Compound & Symmetry & System & Method & Remark & Result \\
\hline
tetragonal SmAlGe (0 0 1) surface & I4$_1$md & - & an ML model of the study of adsorption in HSE06+D4 (starting from r2SCAN's structures) & - & adsorption energy of H2O by HSE06+D4 -0.88 eV \\
Hg4BeIn2Te8 & I-4m2 & (104) surface & ML-RPBE & - & adsorption energy of OH by RPBE 0.39 eV \\
tetragonal AlV$_5$Ga$_4$FeRu$_5$ (1 0 7) surface & P4/mmm & - & ML-DFT (r2SCAN) & - & work function 4.65 eV \\
rhombohedral Fe$_3$O$_3$N (11$\bar{2}$3) surface & R$\bar{3}$m & - & ML-DFT (r2SCAN) & - & ionization energy 5.14 eV \\
Nb$_3$Ir contact to N-terminated diamond(111) & - & - & ML-r2SCAN with HSE06 band edges & this method failed a lab check & electron barrier 1.28 eV \\
Yb$_3$Si$_5$ contact to c-BN(110) & - & - & ML-DFT (r2SCAN) & - & interface energy 3.41 J/m² \\
Zr3TiMnRuO & F-43m & - & ML-DFT (r2SCAN) & - & phonon-limited resistivity at 300 K 92 μΩ cm \\
triclinic Nd$_3$Ho$_9$Mg$_8$Te$_2$Se$_{24}$ & P$\bar{1}$ & at T = 300 K & ML-DFT (r2SCAN) & - & isotopically pure lattice thermal conductivity 1.48 W/(m K) \\
orthorhombic CeCoCuAgO$_4$ & C222$_1$ & - & ML-hybrid DFT (HSE06) & - & estimated band gap 1.78 eV \\
a-(HfO$_2$)$_{0.795}$(Al$_2$O$_3$)$_{0.17}$(WO$_3$)$_{0.035}$ & - & - & ML-r2SCAN+rVV10 & a learned potential made the glass & density 7.97 g/cm³ \\
SmMg2H7 & P41212 & - & ML-DFT (r2SCAN) & - & hole mass 1.03 m_e \\
trigonal TaRe$_8$N & P3m1 & - & ML-DFT (r2SCAN) & - & shear modulus 159 GPa \\
bilayer LuI3 & - & - & ML-r2SCAN+rVV10 & this method failed a lab check & work of separation 0.185 J/m² \\
I4/mcm TiSb2(110) on Pmc21 AlGaN2(010) [wurtzite (10-10)] & - & - & ML-r2SCAN+rVV10 & this method failed a lab check & work of separation 1.83 J/m² \\
tetragonal ScZr$_4$N$_4$ & I4/m & neutral nitrogen vacancy (V$_{N}$), μ_N at the N-rich limit & ML-DFT (r2SCAN) & - & formation energy 4.05 eV \\
tetragonal FrCsS & P4/nmm & migration of the francium interstitial, ion charge: 2, path: the easiest & ML-r2SCAN+rVV10 on a learned potential's paths & - & migration barrier 0.14 eV \\
tetragonal PdCu$_3$Ga$_8$ & P4/mmm & - & ML-DFT (r2SCAN) & - & shear modulus 35.4 GPa \\
ThZr3MnC5 & P-62m & - & ML-DFT (r2SCAN) & - & shear modulus 126 GPa \\
LaSc0.25Lu0.75O3/Sr0.5Pb0.5ZrO3 on La0.5Bi0.5ScO3(001) & - & - & an ML model of a dielectric-dependent hybrid with spin–orbit coupling & this method failed a lab check & electron barrier from the first layer into the second -1.81 eV \\
tetragonal potassium hexafluoroplumbate(IV) & P4$_2$/mnm & - & ML-hybrid DFT (HSE06) & - & estimated band gap 5.75 eV \\
rhombohedral Sc$_4$Rh$_2$PdIn & R$\bar{3}$m & - & ML-DFT (r2SCAN) & - & plasma frequency 4.51 eV \\
orthorhombic TiV$_2$Fe$_2$N & Cmcm & - & ML-DFT (r2SCAN) & - & shear modulus 110 GPa \\
trigonal carborundum & P3m1 & nickel interstitial (Ni$_{i}$), optimal growth conditions for forming the defect & ML-r2SCAN with HSE06 band edges & further charges may be stable & formation energy with Fermi level in mid gap 4.57 eV \\
YMoN3 & C2/c & interstitial N & ML-hybrid DFT (HSE06) & further charges may be stable & transition level above valence band (+1/0) 1.58 eV \\